* Yb6Dy10Ga9Pt6 (P1, no. 1): ML-r²SCAN shear modulus 34.0 GPa
* NiRhSi2 (Pmn2_1, no. 31): ML-r²SCAN shear modulus 91 GPa
* NaIr3Te3 (P63/m): ML-r²SCAN shear modulus 25.7 GPa
* LiGaGeSi4As2 (R3m, no. 160): ML-r2SCAN+rVV10 shear modulus 38.4 GPa
* Fe2Te (P63/mcm): ML-r²SCAN shear modulus 21.3 GPa
* GdTi6AgGe5 (P4/mbm, no. 127): ML-PBEsol shear modulus 72 GPa
* Sc13ZnIn21Ga4Pd3 (P-3m1, no. 164): ML-r²SCAN shear modulus 38.1 GPa
* Ti6AuGa (Pm-3): ML-r²SCAN shear modulus 78 GPa
* NbNiP8 (P-31c, no. 163): ML-r²SCAN shear modulus 98 GPa
* Ni3SbS4 (Pm-3m, no. 221): ML-r2SCAN+rVV10 shear modulus 39.9 GPa
* LuTi2Mn3 (P4/mmm): ML-r2SCAN+rVV10 shear modulus 41.0 GPa
* Ba4Pd3 (R-3m, no. 166): ML-r²SCAN shear modulus 10.7 GPa